Approximate values from a learned model for known or invented materials.

ML-r2SCAN with HSE06's shift run on amorphous Al51Si43Zr6 oxide (remark: a learned potential made the glass; this method failed a lab check) finished: predicted Tauc gap energy ET = 5.83 eV
ML-r2SCAN with HSE06's shift run on amorphous Si44Cr37P19 oxide (remark: a learned potential made the glass; this method failed a lab check) finished: predicted Tauc gap energy ET = 4.08 eV
ML-r2SCAN with HSE06's shift run on a-Se₄₃Sb₃₅Si₁₅S₇ (remark: a learned potential made the glass; this method failed a lab check) finished: predicted Tauc gap energy ET = 1.08 eV
ML-r2SCAN with HSE06's shift run on a-Si₀.₇₂B₀.₂₈O₀.₃₁N₁.₀₃ (remark: a learned potential made the glass; this method failed a lab check) finished: predicted Tauc gap energy ET = 4.56 eV
ML-r2SCAN with HSE06's shift run on amorphous Si51Y49 oxide (remark: a learned potential made the glass; this method failed a lab check) finished: predicted Tauc gap energy ET = 6.30 eV
ML-r2SCAN with HSE06's shift run on a-Se₆₇Ga₁₈Mg₁₅ (remark: a learned potential made the glass; this method failed a lab check) finished: predicted Tauc gap energy ET = 1.70 eV
ML-r2SCAN with HSE06's shift run on a-Se₃₈As₂₉Ge₂₁Si₁₂ (remark: a learned potential made the glass; this method failed a lab check) finished: predicted Tauc gap energy ET = 1.17 eV
ML-r2SCAN with HSE06's shift run on amorphous Au45Hf28Na27 oxide (remark: a learned potential made the glass; this method failed a lab check) finished: predicted Tauc gap energy ET = 3.38 eV
ML-r2SCAN with HSE06's shift run on a-Si₀.₆₈Al₀.₁₇Zr₀.₁₅O₁.₃N₀.₄₁ (remark: a learned potential made the glass; this method failed a lab check) finished: predicted Tauc gap energy ET = 4.34 eV
ML-r2SCAN with HSE06's shift run on a-SiO₂-Al₂O₃-B₂O₃ (molar ratio 78.8:18.8:2.4) (remark: a learned potential made the glass; this method failed a lab check) finished: predicted Tauc gap energy ET = 6.68 eV
ML-r2SCAN with HSE06's shift run on a-ZrO₂-ZnO-Nb₂O₅-HfO₂ (molar ratio 41.1:36.8:8.1:14.1) (remark: a learned potential made the glass; this method failed a lab check) finished: predicted Tauc gap energy ET = 4.44 eV
ML-r2SCAN with HSE06's shift run on amorphous Al38Hf33Si29 oxynitride with 20% N (remark: a learned potential made the glass; this method failed a lab check) finished: predicted Tauc gap energy ET = 4.65 eV
ML-r2SCAN with HSE06's shift run on a-TeO₀.₂₇N₁.₁₅ (remark: a learned potential made the glass; this method failed a lab check) finished: predicted Tauc gap energy ET = 2.05 eV
ML-r2SCAN with HSE06's shift run on a-ZrO₂-Ta₂O₅ (molar ratio 66.7:33.3) (remark: a learned potential made the glass; this method failed a lab check) finished: predicted Tauc gap energy ET = 4.79 eV
ML-r2SCAN with HSE06's shift run on amorphous Ta58Sr25Ti17 oxide (remark: a learned potential made the glass; this method failed a lab check) finished: predicted Tauc gap energy ET = 4.53 eV
ML-r2SCAN with HSE06's shift run on a-Se₃₃Te₂₇Sn₂₁As₁₉ (remark: a learned potential made the glass; this method failed a lab check) finished: predicted Tauc gap energy ET = 0.71 eV